- NiY3SiS7 [P63]: ML-r2SCAN electron eff. mass (ab plane) 4.3 m₀
- Pb3Mn3(WO6)(PO4)2 [P321]: ML-r2SCAN+U electron eff. mass (ab plane) 4.1 m₀
- CeCaTlBr6 [P-31c]: ML-r2SCAN+U+rVV10 electron eff. mass (ab plane) 46 m₀
- MgBa3Cl4F4 [P4mm]: ML-r2SCAN+rVV10 electron eff. mass (ab plane) 0.54 m₀
- Rb3As3US8 [R-3m]: ML-r2SCAN+rVV10 electron eff. mass (ab plane) 6.6 m₀
- TbNaK2F6 [I4/m]: ML-r2SCAN electron eff. mass (ab plane) 0.55 m₀
- MnGd2O4 [P4/ncc]: ML-r2SCAN electron eff. mass (ab plane) 0.61 m₀
- CaFr2H5 [I4mm]: ML-r2SCAN electron eff. mass (ab plane) 0.87 m₀
- RuFrF6 [R-3]: ML-r2SCAN electron eff. mass (ab plane) 31 m₀
- Zn2CO4 [P4322]: ML-r2SCAN electron eff. mass (ab plane) 0.48 m₀
- NiLaTeO6 [P312]: ML-r2SCAN+U electron eff. mass (ab plane) 2.82 m₀
- Ge4Eu3BiO14 [R-3m]: ML-r2SCAN electron eff. mass (ab plane) 14.1 m₀
- RhLiS2 [R-3m]: ML-r2SCAN electron eff. mass (ab plane) 0.49 m₀
- K3Sb3NpSe8 [R-3m]: ML-r2SCAN+rVV10 electron eff. mass (ab plane) 3.7 m₀
- CaBa2Sb2 [P-3m1]: ML-r2SCAN+rVV10 electron eff. mass (ab plane) 0.42 m₀
- TaLi3O4 [I4/mmm]: ML-r2SCAN electron eff. mass (ab plane) 0.34 m₀